Machine-learning estimates, not calculations

Calculations on Ag(111) on NbSi2(11−21) with ML-predicted r²SCAN+rVV10 (remark: this method has passed no lab check, and failed one on pairs that react) yield a W_sep of 2.2 J m-2. With ML-predicted r²SCAN+rVV10, we obtain for ZrSi2(021) on top of Cr5B3(101) a W_sep of 4.2 J m-2. Calculations on VIr3(100) on top of RbO(011) with ML-predicted r²SCAN+rVV10 (remark: this method failed a lab check: work of separation) yield a W_sep of 0.6 J m-2. Calculations on P6/mmm BaAg5(10-10) on P-3m1 Ag2BaS2(0001) with ML-predicted r²SCAN+rVV10 (remark: this method failed a lab check: work of separation) yield a W_sep of 1.4 J m-2. With ML-predicted r²SCAN+rVV10, we obtain for Pnma Sn2S3(001) on F-43m BN(100) a W_sep of 1 J m-2. Calculations on La2O2S(01-11) on top of SrZn2As2(10-11) with ML-predicted r²SCAN+rVV10 yield a W_sep of 1.2 J m-2. Calculations on BaNb7O9(001) on top of Al(100) with ML-predicted r²SCAN+rVV10 yield a W_sep of 1.2 J m-2. With ML-predicted r²SCAN+rVV10, we obtain for RbLaS2(0001) on top of KErTe2(0001) a W_sep of 1 J m-2. Calculations on P42/mnm RuO2(101) on P-421c Pd4Se(100) with ML-predicted r²SCAN+rVV10 yield a W_sep of 1.9 J m-2. With ML-predicted r²SCAN+rVV10, we obtain for LaGaO3(001) on top of LaRhO3(001) a W_sep of 3.3 J m-2. With ML-predicted r²SCAN+rVV10, we obtain for P63mc Ru7B3(10-10) on P6422 TaSi2(10-11) a W_sep of 4.8 J m-2. With ML-predicted r²SCAN+rVV10, we obtain for Pnma Sr2Si(001) on Pna21 MgGeN2(010) a W_sep of 1.5 J m-2. Calculations on Zr3Te(100) on top of RbF(100) with ML-predicted r²SCAN+rVV10 (remark: this method failed a lab check: work of separation) yield a W_sep of 0.8 J m-2. With ML-predicted r²SCAN+rVV10, we obtain for ZrB12(111) on top of Pd13Te3(111) a W_sep of 3.4 J m-2. With ML-predicted r²SCAN+rVV10, we obtain for TiAl(101) on Al-ended Ta2AlC(0001) (remark: this method has passed no lab check, and failed one on pairs that react) a W_sep of 3.3 J m-2. With ML-predicted r²SCAN+rVV10, we obtain for P4132 Mo3Al2C(100) on Fm-3m Co(100) a W_sep of 4.4 J m-2.